Learned estimates of DFT results:

With ML-r2SCAN with hybrid band edges, we obtain for a-Ta0.9Mg0.1O2.35 on top of GaN (remark: a learned potential made the glass; this method failed a lab check) an electron injection barrier of 1.3 eV.
With ML-r2SCAN with hybrid band edges, we obtain for a-Y0.8Ti0.2O1.6 on top of Si (remark: a learned potential made the glass; this method failed a lab check) an electron injection barrier of 1.4 eV.
Calculations on a-Nb0.9Pr0.1O2.4 on top of InSb with ML-r2SCAN with hybrid band edges (remark: a learned potential made the glass; this method failed a lab check; 4f levels left out) yield an electron injection barrier of 1.9 eV.
Calculations on a-Tm0.6P0.4O1.8 on top of GaN with ML-r2SCAN with hybrid band edges (remark: a learned potential made the glass; this method failed a lab check; 4f levels left out) yield an electron injection barrier of 3.1 eV.
Calculations on a-TaO1.82N0.45 on top of 1L MoS2 with ML-r2SCAN with hybrid band edges (remark: a learned potential made the glass; this method failed a lab check) yield an electron injection barrier of 0.8 eV.
With ML-r2SCAN with hybrid band edges, we obtain for a-P0.8Ta0.2O2.5 on top of InGaSb2 (remark: a learned potential made the glass; this method failed a lab check) an electron injection barrier of 3.4 eV.
With ML-r2SCAN with hybrid band edges, we obtain for a-Ti0.7Al0.3O1.85 on top of Ge (remark: a learned potential made the glass; this method failed a lab check) an electron injection barrier of 1.4 eV.
With ML-r2SCAN with hybrid band edges, we obtain for a-Y0.7Ga0.3O1.5 on top of GaN (remark: a learned potential made the glass; this method failed a lab check) an electron injection barrier of 1.2 eV.
With ML-r2SCAN with hybrid band edges, we obtain for a-Pr0.9Zn0.1O1.45 on top of Si (remark: a learned potential made the glass; this method failed a lab check; 4f levels left out) an electron injection barrier of 1.6 eV.
Calculations on amorphous Nb0.9La0.1O2.4 on monolayer MoSe2 with ML-r2SCAN with hybrid band edges (remark: a learned potential made the glass; this method failed a lab check) yield an electron injection barrier of 0.1 eV.
Calculations on amorphous Dy2O3 on Ge with ML-r2SCAN with hybrid band edges (remark: a learned potential made the glass; this method failed a lab check; 4f levels left out) yield an electron injection barrier of 2.4 eV.
Calculations on a-Si0.7Mg0.3O1.7 on top of 1L WSe2 with ML-r2SCAN with hybrid band edges (remark: a learned potential made the glass; this method failed a lab check) yield an electron injection barrier of 2.1 eV.
Calculations on a-B0.8Ga0.2O1.5 on top of 4H-SiC with ML-r2SCAN with hybrid band edges (remark: a learned potential made the glass; this method failed a lab check) yield an electron injection barrier of 2.2 eV.
With ML-r2SCAN with hybrid band edges, we obtain for a-Tm0.7Si0.3O1.65 on top of Si (remark: a learned potential made the glass; this method failed a lab check; 4f levels left out) an electron injection barrier of 2.0 eV.
With ML-r2SCAN with hybrid band edges, we obtain for a-BO1.09N0.27 on top of 4H-SiC (remark: a learned potential made the glass; this method failed a lab check) an electron injection barrier of 3.5 eV.
With ML-r2SCAN with hybrid band edges, we obtain for amorphous Sc1O1.29N0.14 on InP (remark: a learned potential made the glass; this method failed a lab check) an electron injection barrier of 2.4 eV.
With ML-r2SCAN with hybrid band edges, we obtain for a-Al0.8Sn0.2O1.6 on top of 4H-SiC (remark: a learned potential made the glass; this method failed a lab check) an electron injection barrier of -0.4 eV.
Calculations on a-Ga0.8Si0.2O1.37N0.15 on top of GaN with ML-r2SCAN with hybrid band edges (remark: a learned potential made the glass; this method failed a lab check) yield an electron injection barrier of 0.9 eV.
With ML-r2SCAN with hybrid band edges, we obtain for a-La0.7Ba0.3O1.16N0.13 on top of 4H-SiC (remark: a learned potential made the glass; this method failed a lab check) an electron injection barrier of -0.3 eV.
With ML-r2SCAN with hybrid band edges, we obtain for a-Nb0.8Ti0.2O2.4 on top of GaN (remark: a learned potential made the glass; this method failed a lab check) an electron injection barrier of 0.8 eV.
With ML-r2SCAN with hybrid band edges, we obtain for a-Nb0.6Hf0.4O2.3 on top of 1L MoTe2 (remark: a learned potential made the glass; this method failed a lab check) an electron injection barrier of 0.2 eV.
With ML-r2SCAN with hybrid band edges, we obtain for a-B0.8Nb0.2O1.7 on top of GaN (remark: a learned potential made the glass; this method failed a lab check) an electron injection barrier of 2.0 eV.
Calculations on a-Ta0.7Ca0.3O2.05 on top of GaN with ML-r2SCAN with hybrid band edges (remark: a learned potential made the glass; this method failed a lab check) yield an electron injection barrier of 1.7 eV.
With ML-r2SCAN with hybrid band edges, we obtain for a-Ga0.6Zr0.4O1.7 on top of 4H-SiC (remark: a learned potential made the glass; this method failed a lab check) an electron injection barrier of -0.1 eV.